These calculated values have been blurred a little, so none is exact

compound, space group, system, theory, remark, result
ZnSe, -, "Sᵢ migration, q=0", approximate r²SCAN, -, E_m (3D) 0.66 eV
BN, F-43m, "Mo migration by the interstitial mechanism, zinc-blende, charge +2", approximate r²SCAN, -, E_m (3D) 1.77 eV
rutile SnO₂, -, "Taᵢ migration, q=+3", approximate HSE06, "At the lowest form or the saddle a carrier is only weakly bound, and spreads over much of the supercell", ΔE_m for migration in the (0 0 1) plane 1.67 eV
ZnO, -, "lithium–vacancy pair moving on the zinc sublattice, q=-3", approximate r²SCAN, "The guest and the vacancy have formal charges of one sign, so they may repel, and be kept together only by the definition", ΔE_m for migration in the (0 0 1) plane 0.96 eV
GaP, -, "Oᵢ migration, q=0", approximate r²SCAN, -, E_m (3D) 2.83 eV
polar orthorhombic HfO₂, -, "Pᵢ migration, q=-1", approximate r²SCAN, -, [1 0 0] migration barrier 0.57 eV
4H-SiC, -, "Pdᵢ migration, q=0", approximate HSE06, -, ΔE_m for migration in the (0 0 1) plane 1.1 eV
tetragonal SnO, -, "Inᵢ migration, q=+1", approximate r²SCAN, -, ΔE_m for migration in the (0 0 1) plane 0.55 eV
ZnS, F-43m, "Ga migration by the vacancy mechanism, zinc-blende, on Zn's site, paired with a vacancy of Zn, charge -1", approximate HSE06, -, E_m (3D) 1.61 eV
bulk 2H-WS₂, -, "Asᵢ migration, q=-1", approximate r²SCAN, "In r2SCAN a form with the displaced host atom further from the guest, or the host further rearranged, lies up to 0.3 eV below the lowest compact form", ΔE_m for migration in the (0 0 1) plane 1.03 eV
AlAs, F-43m, "P migration by the interstitial mechanism, zinc-blende, charge +1", approximate r²SCAN, -, E_m (3D) 0.71 eV
rhombohedral LaAlO₃, -, "Hfᵢ migration, q=+4", approximate r²SCAN, "In r2SCAN a form with the displaced host atom further from the guest, or the host further rearranged, lies up to 0.5 eV below the lowest compact form", E_m (3D) 3.3 eV
In2O3, Ia-3, "F migration by the vacancy mechanism, bixbyite, on O's site, paired with a vacancy of O, charge +3", approximate r²SCAN, "The guest and the vacancy have formal charges of one sign, so they may repel, and be kept together only by the definition", E_m (3D) 1.13 eV
YOF, R-3m, "Hf migration by the interstitial mechanism, rhombohedral, charge +2, unpaired electrons: 2", approximate HSE06, "If the spin changes on the way, to 0 unpaired electrons, the barrier in r2SCAN could be as low as 3.91 eV", ΔE_m for migration in the (0 0 1) plane 4.37 eV
InP, -, "beryllium–vacancy pair moving on the indium sublattice, q=-4", approximate r²SCAN, "The guest and the vacancy have formal charges of one sign, so they may repel, and be kept together only by the definition", E_m (3D) 1.81 eV
AlN, P63mc, "Mg migration by the vacancy mechanism, wurtzite, on Al's site, paired with a vacancy of Al, charge -4", approximate r²SCAN, "The guest and the vacancy have formal charges of one sign, so they may repel, and be kept together only by the definition", ΔE_m for migration in the (0 0 1) plane 2.41 eV